Surrogate-model predictions

## HfZrO4 [Pc], Al_Zr–V_Hf, an ordered alloy
ML-estimated HSE06 hybrid DFT results
remark: shallow levels aren't counted
transition level above valence band (-1/-3): 1.89 eV

## sinoite (Si2N2O), Te_N–V_Si
ML-estimated HSE06 hybrid DFT results
remark: shallow levels aren't counted
transition level above valence band (+2/+1): 0.64 eV